Neural-network predictions for real and hypothetical materials (not simulated directly):

At the ML-HSE06 level, AsTaTe (Imm2, No. 44) shows a predicted energy band gap of 0.00 eV.
At the ML-HSE06 with spin-orbit coupling level, CsI2Li (Cmc21, No. 36) shows a predicted energy band gap of 4.82 eV.
According to ML-HSE06, Br6Cu2Np (P21/c, No. 14) has a predicted energy band gap of 2.20 eV.
According to ML-HSE06, MgS3SbTl (P21/m, No. 11) has a predicted energy band gap of 1.57 eV.
At the ML-HSE06 level, AlLaMgOP2 (P63mc, No. 186) shows a predicted energy band gap of 2.02 eV.
At the ML-HSE06 level, Nb3PTe3 (P63/m, No. 176) shows a predicted energy band gap of 0.00 eV.
At the ML-HSE06 level, Bi4Mn6O19 (I23, No. 197) shows a predicted energy band gap of 0.00 eV.
According to ML-HSE06, Ni3Se8Zn3 (R-3m, No. 166) has a predicted energy band gap of 0.00 eV.
According to ML-HSE06, NiRb2S4V (Fddd, No. 70) has a predicted energy band gap of 1.90 eV.
According to ML-HSE06, In5O18RhTe3 (C2, No. 5) has a predicted energy band gap of 2.00 eV.
According to ML-HSE06, Hf4MgO24P6 (R-3, No. 148) has a predicted energy band gap of 7.10 eV.
According to ML-HSE06, Zn4Te3S (Pmc21) has a predicted energy band gap of 2.15 eV.
At the ML-HSE06 level, Mg5CdGa2SO8 (P2/m) shows a predicted energy band gap of 2.99 eV.
At the ML-HSE06 level, Sc5CoGa4 (P4/mmm) shows a predicted energy band gap of 0.00 eV.
According to ML-DD-r2SCANH with spin-orbit coupling, Cs2Te (P42/mnm, No. 136) has a predicted energy band gap of 3.13 eV.
According to ML-HSE06, Ba3Cl18CsFr2Rh3 (Imm2, No. 44) has a predicted energy band gap of 2.71 eV.
At the ML-HSE06 level, La3SbSe4Sr (Pnma, No. 62) shows a predicted energy band gap of 0.81 eV.
At the ML-HSE06 level, AgBrOSi (Pmc21, No. 26) shows a predicted energy band gap of 1.34 eV.
At the ML-DD-r2SCANH with spin-orbit coupling level, AgIn5S8 (P-42m) shows a predicted energy band gap of 2.04 eV.
According to ML-HSE06, WAs2S2 (Pc) has a predicted energy band gap of 1.17 eV.
At the ML-HSE06 level, CoTiW2S6 (Pbcm) shows a predicted energy band gap of 0.52 eV.
At the ML-HSE06 level, Mg2Pd3Se (P-1) shows a predicted energy band gap of 0.00 eV.
According to ML-HSE06, As2Cr2Cs4GeS7 (P-1, No. 2) has a predicted energy band gap of 2.21 eV.
According to ML-HSE06, As2SSb3Zn2 (P-4m2, No. 115) has a predicted energy band gap of 0.00 eV.